# Predictions of a model fitted to DFT for real and hypothetical materials (not simulated directly)

ML-r²SCAN+rVV10 run on SiAs₄Se₇ [P3̄m1, No. 164] finished: gap slope with pressure = -79 meV/GPa
ML-r²SCAN+U run on CsPdScO₄ [C2/m, No. 12] finished: gap slope with pressure = 16 meV/GPa
ML-r2SCAN run on PtGaBr₆ [P4₂/mnm, No. 136] finished: gap slope with pressure = -35 meV/GPa
ML-r²SCAN+U run on Cd₃Al₂Si₃O₁₂ garnet finished: gap slope with pressure = 44 meV/GPa